Properties predicted by machine learning for materials that may not exist (not first-principles results):

We ran ML-r2SCAN+rVV10 on a dilute Rh solute in C (P63/mmc) and found that its solution enthalpy referenced to the pure solute element is 5.53 eV.
When Te replacing Sb (TeSb) in monoclinic ScSbO4 (P2_1/c) is calculated with ML-HSE (remark: further charges may be stable), the E(+/0) - E_VBM is 3.42 eV.
We ran ML-r2SCAN with HSE06 band edges on interstitial H in CuInS2 (I-42d) (in the growth that favours it most) (remark: further charges may be stable) and found that its midgap formation energy is 1.40 eV.
When the ZnO (10-10)–SrVO3 interface is calculated with ML-r²SCAN, the interface energy is 0.38 J/m2.
We ran ML-r²SCAN on the (010) face of orthorhombic RbNdZnSe3 (Cmcm) and found that its surface energy per unit area is 0.22 J/m2.
We ran ML-HSE on monoclinic Sm2MgGeO6 (P2_1/c) and found that its formation energy from the elements is -2.95 eV atom⁻¹.
We ran ML-r²SCAN on Hf2MoO7 (P21) and found that its predicted energy gap is 2.46 eV.
When Ni replacing N (NiN) in triclinic ScAl2N3 (P1) is calculated with an ML model of the study of a defect (r2SCAN+rVV10, against HSE06's band edges) (remark: further charges may be stable), the defect formation energy E_f (EF at midgap, most favorable chemical potentials) is 2.90 eV.
We ran ML-r2SCAN, quasi-harmonic to first order on MgSnP2 (I-42d) and found that its r2SCAN-calculated average linear thermal expansivity at room temperature is 4.5 ×10⁻⁶ K⁻¹.
We ran ML-r²SCAN on the (112) face of orthorhombic Pd3Ag2Au3 (Immm) and found that its surface energy per unit area is 1.21 J/m2.
We ran ML-r2SCAN+U on a neutral O-site vacancy (v_O) in rhombohedral NaVO3 (R-3) (μ_O at the O-rich limit) and found that its E_f is 3.37 eV.
When a single Ce ↔ Ho site swap in monoclinic Cs3CeHo2Se6 (C2/m) (charge: 0) is calculated with ML-r2SCAN+rVV10, the formation energy of a close antisite pair is 0.14 eV.